Surrogate-model predictions for possibly hypothetical materials

Ni3Al (Pm-3n), one nickel and one aluminum atom with their lattice sites swapped, charge: 0
functional: ML-r2SCAN
formation energy of a close antisite pair: 1.34 eV

BaPd (Pnma), one palladium and one barium atom with their lattice sites swapped, charge: 0
functional: ML-r2SCAN
formation energy of a close antisite pair: 4.23 eV

Zr3TaNi2 (Fmm2), one zirconium and one nickel atom with their lattice sites swapped, charge: 0
functional: ML-r2SCAN
formation energy of a close antisite pair: 1.75 eV

In2SbAs (I-42d), one arsenic and one antimony atom with their lattice sites swapped, charge: 0
functional: ML-r2SCAN+rVV10
formation energy of a close antisite pair: -0.01 eV